Values estimated by a neural network for known or invented materials.

monoclinic AuAg2GeTe4 (P2/m, no. 10) / ML-r²SCAN+rVV10 / plasma energy: 4.5 eV
orthorhombic TiCuS2 (Pnma, no. 62) / ML-r²SCAN / plasma energy: 1.3 eV
Al4Ga2Co9Ge3 (P63/mmc) / ML-r²SCAN / plasma energy: 2.6 eV
cubic Mg23Li6Se (Fm-3m, no. 225) / ML-r²SCAN / plasma energy: 4.0 eV
Ni6Ga2Ge (P-62m) / ML-r²SCAN / plasma energy: 4.0 eV
tetragonal ReWRu2O8 (I-42d, no. 122) / ML-r²SCAN / plasma energy: 1.7 eV
Ti2Pt3Al4 (C2/m) / ML-r²SCAN / plasma energy: 2.7 eV
monoclinic Pd9Sn2InMn2Sc9Mg (P2/m, no. 10) / ML-r²SCAN / plasma energy: 2.8 eV
tetragonal Ga4Ni3Co (I4/mmm, no. 139) / ML-r²SCAN / plasma energy: 5.5 eV
orthorhombic La2LiS3 (Immm, no. 71) / ML-r²SCAN+rVV10 / plasma energy: 3.1 eV
trigonal Al2Ni4Li3 (P-3m1, no. 164) / ML-r²SCAN / plasma energy: 4.9 eV
In6O8F (R-3) / ML-r²SCAN / plasma energy: 2.7 eV
orthorhombic RhHf3B5 (Cmcm, no. 63) / ML-r²SCAN / plasma energy: 3.3 eV
hexagonal Be4MoTi (P63/mmc, no. 194) / ML-r²SCAN / plasma energy: 3.5 eV
tetragonal InFeTa4 (P4/mcc, no. 124) / ML-r²SCAN / plasma energy: 2.2 eV
TaPtSi (P21/m) / ML-r²SCAN / plasma energy: 3.2 eV